Estimated by a model fitted to DFT

crystal  system  theory  complex binding energy (positive means attraction) for Mo(Hf)× + Be(i)•• ⇌ (Mo(Hf)–Be(i))•• [eV]
ferroelectric orthorhombic HfO2  Be(i)–Mo(Hf) complex  ML-HSE06  0.33